Estimates for ideal, clean interfaces

Within estimated r2SCAN+rVV10, P6/mmm NbB2(0001) on Fm-3m ThN(100) is found to have an interface separation energy of 3.43 J/m^2.
R3̄m BaTiF₆ (101̄0) with a R3̄m SrCeN₂ (101̄4) overlayer was studied in estimated r2SCAN+rVV10, where its interface separation energy equals 0.83 J/m^2.
Fm3̄m PtSn₂ (110) with a P6₃/mmc Ru (0001) overlayer was studied in estimated r2SCAN+rVV10, where its interface separation energy equals 2.89 J/m^2.
Within estimated r2SCAN+rVV10, R3̄m Ba₃As₂O₈ (011̄2) with a Pnma Sb₂Se₃ (101) overlayer is found to have an interface separation energy of 0.34 J/m^2.
Within estimated r2SCAN+rVV10, R3̄m Ba₃As₂O₈ (0001) with a R3̄m RbTmO₂ (0001) overlayer is found to have an interface separation energy of 0.57 J/m^2.
Fdd2 Sr₃As₄ (010) with an I4/mmm WSi₂ (110) overlayer was studied in estimated r2SCAN+rVV10 (remark: this method failed a lab check: work of separation), where its interface separation energy equals 1.5 J/m^2.
I4/mmm WSi₂ (001) with an Im3̄m W (100) overlayer was studied in estimated r2SCAN+rVV10, where its interface separation energy equals 6.15 J/m^2.
Within estimated r2SCAN+rVV10, Pmmn Ag₃Sn (001) with a P6̄m2 WN (101̄0) overlayer is found to have an interface separation energy of 1.06 J/m^2.
Within estimated r2SCAN+rVV10, P4/mmm MnAl (001) with a Pm3̄n Cr₃Si (100) overlayer is found to have an interface separation energy of 5 J/m^2.
Within estimated r2SCAN+rVV10, Im-3m Mo(111) on I4/mcm W2B(101) is found to have an interface separation energy of 5.44 J/m^2.
P-6m2 ZrTe(10-11) on R-3m KErS2(0001) was studied in estimated r2SCAN+rVV10 (remark: this method failed a lab check: work of separation), where its interface separation energy equals 0.3 J/m^2.
Pnnm FeAs₂ (010) with an I4̄2d CuGaS₂ (103) overlayer was studied in estimated r2SCAN+rVV10, where its interface separation energy equals 1.02 J/m^2.